an ML model of a learned potential gives amorphous Al58Sb29Y13 oxynitride with 20% N a mass density (ρ) of 4.17 g/cc.